Properties predicted by machine learning for materials that may not exist (not simulated directly):

* amorphous InAsS (atomic ratio In:As:S = 31:21:48): ML-r2SCAN (remark: a learned potential made the glass) DC dielectric constant 16.6